Machine-learning estimates, not calculations

ML-predicted r2SCAN+rVV10 run on rhombohedral RbDyO2(10-14) covered by cubic LuRh2(110) (remark: this method failed a lab check: work of separation) finished: work of separation = 1.5 J/m²
ML-predicted r2SCAN+rVV10 run on C40 NbGe2(10-10) covered by fcc Cu(111) finished: work of separation = 2.6 J/m²
ML-predicted r2SCAN+rVV10 run on anti-Ruddlesden-Popper Ca4P2O(001) covered by hexagonal BeO(11-20) finished: work of separation = 0.7 J/m²
ML-predicted r2SCAN+rVV10 run on tetragonal AgInSe2(110) covered by tetragonal CuGaTe2(110) finished: work of separation = 0.9 J/m²
ML-predicted r2SCAN+rVV10 run on hexagonal WC(10-10) covered by cubic LaPd3(100) finished: work of separation = 3.8 J/m²
ML-predicted r2SCAN+rVV10 run on Pnma CoB(001) on I4/mmm Pt2Si(101) finished: work of separation = 3.3 J/m²
ML-predicted r2SCAN+rVV10 run on Cu3Au(111) on Mo2N(100) (anti-anatase structure) (remark: this method has passed no lab check, and failed one on pairs that react) finished: work of separation = 2.9 J/m²
ML-predicted r2SCAN+rVV10 run on orthorhombic Ca3VN3(100) covered by orthorhombic ZnSiN2(010) finished: work of separation = 1.8 J/m²